InAs with an amorphous Y<sub>2</sub>Zr<sub>2</sub>O<sub>7</sub> overlayer by ML-r2SCAN with hybrid band edges (remark: a learned potential made the glass; this method failed a lab check) -> ΔE<sub>c</sub> (barrier for electrons) 3.15 eV
Cu2BeSiTe4 [I-42m], Sm on Cu's site, in the growth that favours it most by ML-r2SCAN+rVV10 with HSE06 band edges (remark: further charges may be stable) -> ΔH<sub>f</sub> (E<sub>F</sub> = E<sub>VBM</sub> + E<sub>g</sub>/2) 3.31 eV
SmPd5Hf4 [P4/m] by ML-r²SCAN -> ρ(300 K) 48 μΩ cm
Zr (0001)/Ca<sub>2</sub>Si (100) by ML-r2SCAN+rVV10 (remark: this method failed a lab check) -> separation work 1.60 J/m²
barium bisulfide (Ba(SH)<sub>2</sub>) [P-3m1] by ML-r2SCAN+rVV10 -> effective mass of a hole (m*<sub>h</sub>) 1.38 m_e
a-GeSiBON (23.2 at.% Ge, 7.9 at.% Si, 4.6 at.% B, 54.6 at.% O and 9.6 at.% N) by ML-r2SCAN+rVV10 (remark: a learned potential made the glass) -> density 3.44 g/cm³
CaGe on 6H-SiC(000-1) by ML-r2SCAN with HSE06 band edges (remark: this method failed a lab check) -> barrier height Φ<sub>Bn</sub> 2.33 eV
chalcopyrite lithium aluminum ditelluride, Ni<sub>Li</sub> defect by ML-r2SCAN+rVV10 with HSE06 band edges (remark: further charges may be stable) -> (+/0) defect level above the top of the valence band 0.95 eV
V<sub>7</sub>S<sub>8</sub> (vanadium sulfide) [C2/m], (20-1) slab by ML-r²SCAN -> E<sub>ads</sub>(C) from r2SCAN 3.30 eV
KCeCr<sub>2</sub>O<sub>8</sub> (potassium cerium chromium oxide) [C2/m] by ML-r2SCAN+U -> conduction-band effective mass 2.15 m_e
Cd<sub>2</sub>SSe [I-42d] by ML-r2SCAN and r2SCAN+rVV10 -> ε<sub>∞</sub> 6.01
amorphous Sb16Te16As6Se62 by ML-r2SCAN+D3 (remark: a learned potential made the glass) -> estimated band gap excluding tail states 1.14 eV
PtCoO<sub>2</sub>/Si (111) Schottky junction by ML-r²SCAN -> interface energy per unit area -5.04 J/m²
SnW<sub>2</sub>O<sub>8</sub> (tin tungsten oxide) [P2/c], Sn<sub>W</sub> defect by an ML model of the study of a defect (r2SCAN, against HSE06's band edges) (remark: further charges may be stable) -> mid-gap defect formation energy in the most favourable chemical-potential limit 3.68 eV
Sr5Ti2Ge3Te3O24 [P-31c] by ML-r²SCAN -> ε<sub>∞</sub> 3.54
Al0.125Ga0.875As/GaAs0.9375P0.0625 on Si0.375Ge0.625(001) by ML-HSE06+SOC (remark: this method failed a lab check) -> valence band offset E<sub>v</sub>(Al<sub>0.125</sub>Ga<sub>0.875</sub>As) − E<sub>v</sub>(GaAs<sub>0.9375</sub>P<sub>0.0625</sub>) -0.04 eV
Ac<sub>5</sub>O<sub>24</sub>Ta<sub>3</sub>Ti<sub>3</sub>Tl<sub>2</sub> [C2] by ML-r²SCAN -> mean κ<sub>lat</sub> at 300 K with no phonon–isotope scattering (r2SCAN phonon BTE) 1.58 W/(m K)
GaAsP (P content 31.25%)/AlP heterojunction, strained to AlAs (001) by ML-HSE06+SOC (remark: this method failed a lab check) -> valence band offset E<sub>v</sub>(GaAs<sub>0.6875</sub>P<sub>0.3125</sub>) − E<sub>v</sub>(AlP) 0.82 eV
amorphous Ta37Ga22Ti21Zr20 oxide by ML-r2SCAN+rVV10 (remark: a learned potential made the glass) -> modulus of elasticity 106 GPa
ThSn<sub>2</sub>Se<sub>4</sub> (thorium tin selenide) [P2/c], neutral Vac<sub>Se</sub> defect, Se-rich by ML-HSE06+D3 -> formation energy E<sub>f</sub> 2.72 eV
Li3Bi2B4NO9 [P-1] by ML-r2SCAN, quasi-harmonic to first order -> α<sub>V</sub>/3 at 300 K (r2SCAN) 10.4 ×10⁻⁶ K⁻¹
Rb₃Ba₂US₆ (rubidium barium uranium sulfide) [C2/m, no. 12], (20-1) slab, from the bulk band edges by ML-r2SCAN+rVV10 -> E<sub>vac</sub> − E<sub>VBM</sub> 3.44 eV
Cd<sub>12</sub>InN<sub>11</sub>O<sub>7</sub>Ti<sub>4</sub>Zr [Pm] by ML-HSE -> E<sub>f</sub> -0.83 eV atom⁻¹
a-ScSiYON (17.7 at.% Sc, 15.8 at.% Si, 4.1 at.% Y, 57.9 at.% O and 4.4 at.% N) by ML-r²SCAN (remark: a learned potential made the glass) -> form. energy -3.21 eV atom⁻¹